Within ML-r2SCAN meta-GGA, tellurium dissolved at low concentration in gold [P6_3/mmc] is found to have a heat of solution from its element of 0.89 eV.